{"compound": "interface between RuAl(110) and K-terminated cubic perovskite-type KMgF₃(001)", "method": "ML-r2SCAN+rVV10", "remark": "this method failed a lab check", "contact angle [degrees]": 153}